To the reader: each result here is what a machine-learned model estimates the named functional would give, not a calculation or measurement. Some random noise has been added.

Applied to the Cl_O–Sᵢ pair in bixbyite indium oxide, estimated HSE06 gives the complex binding energy (positive if bound) for neutral defects as 1.1 eV.
For a system consisting of H on As's site next to Te on As's site in CuAu-I ordered InGaAs2 (P-4m2, an ordered alloy), the estimated HSE06 binding energy of the complex (positive means attraction) for neutral defects is about 1.1 eV.
The estimated HSE06 data give the overall binding energy for a complex of one vacancy and one Ga and one In on adjoining lattice sites in diamond cubic Si (Fd-3m) (remark: all defects neutral) as 3.6 eV.
The estimated r2SCAN prediction for the interface segregation energy (referenced to the dopant inside the semiconductor, negative if the best interface site attracts it) of Au at an interstitial site at the Ge(100) face beneath a layer of a-Al0.8Y0.2O1.5 (remark: an idealized interface; a learned potential made the glass) is -0.40 eV.
The estimated r2SCAN value of the best-site segregation energy (interface minus semiconductor interior) for Be on the Si sublattice at the Ti3Sb/Si(100) interface (remark: an idealized interface) is about -1.82 eV.
If you need the interfacial work of separation for Al(111) bonded to rutile-type MgF2(110) with 2.5 atoms of Cl per square nanometre in between (remark: this method failed a lab check: a work of adhesion's change between two substrates), estimated r²SCAN+rVV10 gives about 0.4 J m⁻².
The estimated r2SCAN data give the dopant segregation energy (positive if the dopant prefers the semiconductor interior to every interface site) for the YGe (CrB type)/Ge(100) interface with the In-on-Ge substitution (remark: an idealized interface) as about -1.07 eV.
For single-layer WS2 containing the N-on-S substitution and the Ca-on-W substitution as nearest neighbours, estimated HSE06 gives the pair binding energy (neutral charge states, negative if unbound) as 0.6 eV.
